Surrogate-model predictions

Within ML-estimated hybrid DFT (HSE06), an iodine atom occupying a tellurium lattice site neighboring an indium atom occupying a cadmium lattice site in cubic CdTe is found to have a binding energy (positive if they attract) (I_Te(+1) + In_Cd(+1) → I_Te–In_Cd(+2)) of -0.32 eV. A sulfur atom occupying an oxygen lattice site neighboring interstitial lithium in bixbyite Y2O3 was studied in estimated hybrid DFT (HSE06), where its binding energy (positive if they attract) (Fermi level at mid-gap) equals 0.17 eV. A phosphorus atom occupying an oxygen lattice site neighboring interstitial fluorine in HfSiO4 in No. 141 was studied in ML-predicted hybrid DFT (HSE06), where its binding energy (positive if they attract) (P_O(+3) + F_i(-1) → P_O–F_i(+2)) equals 3.33 eV. Within surrogate DFT (r2SCAN), Mo_i migration in SiC in No. 216 (3C, doubly positive) is found to have a migration barrier of 2.41 eV.